These calculated values have been blurred a little, so none is exact

{"compound": "diamond (C)", "system": "nearest-neighbour pair of the Si-on-C substitution and an interstitial H atom", "method": "approximate HSE06", "remark": "Si_C–H_i(0) is lower with its parts further apart", "transition level above valence band (0/-1) [eV]": 3.95}
{"compound": "HfO2", "space_group": "Pca21", "system": "single Al atom replacing Hf and one Ta atom in place of a host Hf atom on neighbouring sites", "method": "approximate HSE06", "-1/-2 charge-state transition energy above the VBM [eV]": 5.22}